Within ML-r²SCAN, Al₃WTi₂ [P2/m] is found to have an interband part of Im ε(ω) at a photon energy of 1 eV of 36.
Within ML-r²SCAN, Nb₂Mn₄S₉ [P1̄] is found to have an elastic stiffness C66 of 27 GPa.
Within ML-r²SCAN, the (100) surface of NiBiVO5 [Pbca] (from the bulk band edges) is found to have an E_vac − E_CBM of 4.2 eV.
An erbium substitutional on indium in Ti2In2O7 [C2/m] (growth conditions giving the lowest defect formation energy) was studied in ML-r2SCAN with HSE06 band edges (remark: further charges may be stable), where its formation energy (charge 0, Fermi level at VBM) equals 0.2 eV.